Output of a DFT surrogate for possibly hypothetical materials.

TiPdAu$_{6}$ (space group C2/m) | ML-r²SCAN (remark: probably metallic, and in good metals electrons carry most of the heat) | theoretical minimum κ$_{L}$: 0.55 W m-1 K-1